Approximate values from a learned model for materials that may not exist:

With ML-r2SCAN+rVV10, we obtain for the (0 0 1) surface of Ca11LaCd10As9O9 [Cm] a surface formation energy of 0.87 J m-2. With ML-r²SCAN, we obtain for the (110) surface of Sr2CuTiO6 [F-43m] a surface formation energy of 0.93 J m-2. Calculations on the (01-12) surface of CsGe5Ir4Au3Se3 [R3m] with ML-r2SCAN+rVV10 yield a surface formation energy of 0.92 J m-2. Calculations on the (0 0 1) surface of B2SiN [Pmma] with ML-r²SCAN yield a surface formation energy of 1.20 J m-2. Calculations on the (21-30) surface of Ti2NbCN2 [P63mc] with ML-r²SCAN yield a surface formation energy of 2.24 J m-2. With ML-r²SCAN, we obtain for the (1 0 0) surface of HgS2 [Pa-3] a surface formation energy of 0.16 J m-2. Calculations on the (10-14) surface of Nb4Se [R-3m] with ML-r²SCAN yield a surface formation energy of 1.61 J m-2. With ML-GGA-PBEsol, we obtain for the (0 2 1) surface of Zr3Cu2Pt5 [Fmm2] a surface formation energy of 2.03 J m-2. Calculations on the (10-10) surface of Be2Pt3I10 [P321] with ML-r²SCAN yield a surface formation energy of 0.04 J m-2. Calculations on the (01-12) surface of HfNb3C4 [P-3m1] with ML-GGA-PBEsol yield a surface formation energy of 2.41 J m-2. Calculations on the (11-1) surface of Li2Ga2SeS3 [C2] with ML-r2SCAN+rVV10 yield a surface formation energy of 0.65 J m-2. With ML-r2SCAN+rVV10, we obtain for the (100) surface of Os [Fm-3m] a surface formation energy of 3.75 J m-2. Calculations on the (1 1 5) surface of Ba2Cu2IrO6 [P-4m2] with ML-r²SCAN yield a surface formation energy of 0.83 J m-2. With ML-r²SCAN, we obtain for the (0 1 1) surface of Ti2Ta4Nb5 [P-1] a surface formation energy of 2.38 J m-2. With ML-r2SCAN+rVV10, we obtain for the (0001) surface of Ac4Br3Cl9 [R3m] a surface formation energy of 0.21 J m-2. Calculations on the (0 0 1) surface of Mg2CoPt9 [P4/mmm] with ML-r²SCAN yield a surface formation energy of 1.94 J m-2. With ML-r²SCAN, we obtain for the (2 2 1) surface of K6PbMgSc4O12 [P-1] a surface formation energy of 0.66 J m-2. With ML-r²SCAN, we obtain for the (1 0 0) surface of Cs4(O2)6Cl [Im-3] a surface formation energy of 0.14 J m-2. Calculations on the (10-11) surface of Li6Zr3Tl9GaO18 [P-3c1] with ML-r²SCAN yield a surface formation energy of 0.52 J m-2. With ML-r2SCAN+D4, we obtain for the (0 0 1) surface of BiLa7Te12 [C2/m] a surface formation energy of 0.37 J m-2. With ML-GGA-PBEsol, we obtain for the (0 0 1) surface of ReRuIn [P4mm] a surface formation energy of 1.08 J m-2. With ML-r2SCAN+D4, we obtain for the (0 0 1) surface of Zr2AgTe2 [I4/mmm] a surface formation energy of 0.24 J m-2. With ML-r2SCAN+rVV10, we obtain for the (1 0 1) surface of CaCdSe2 [Pmn21] a surface formation energy of 0.55 J m-2. Calculations on the (11-22) surface of La6RhIn2 [P-62m] with ML-r²SCAN yield a surface formation energy of 0.80 J m-2. Calculations on the (0001) surface of Ho2Co15Al2 [R-3m] with ML-r²SCAN yield a surface formation energy of 2.14 J m-2. With ML-r²SCAN, we obtain for the (1 0 -2) surface of FeSr8V7O32 [P1] a surface formation energy of 0.50 J m-2. With ML-r²SCAN, we obtain for the (0 0 1) surface of SrZn20Fe2Au2 [I41/amd] a surface formation energy of 1.10 J m-2. Calculations on the (10-12) surface of BaMgSi [P63/mmc] with ML-r²SCAN yield a surface formation energy of 0.66 J m-2. Calculations on the (10-14) surface of Pb3Se5 [P-3m1] with ML-r²SCAN yield a surface formation energy of 0.19 J m-2. With ML-r2SCAN+rVV10, we obtain for the (20-21) surface of Ca2BeZnSe4 [P-62m] a surface formation energy of 0.62 J m-2. Calculations on the (10-11) surface of PdTi4Te8 [P3m1] with ML-r²SCAN yield a surface formation energy of 0.24 J m-2. With ML-r²SCAN, we obtain for the (0 1 0) surface of B2Si3 [Fdd2] a surface formation energy of 1.80 J m-2.